Estimated by a model fitted to DFT

ML-HSE06 run on litharge-type SnO, N_i in the +1 charge state finished: hopping barrier for long-range diffusion = 1.5 eV
surrogate HSE06 run on HfO2 (P21/c), Si migration by the interstitial mechanism, monoclinic, charge -2 finished: migration barrier = 1.98 eV
ML-estimated r2SCAN run on monoclinic zirconium dioxide, interstitial vanadium diffusion, +1 charge state finished: migration barrier = 2.66 eV
ML-predicted r2SCAN run on Y3Al5O12, Hf atom at an interstitial site in charge state +4, garnet finished: hopping barrier for long-range diffusion = 1.51 eV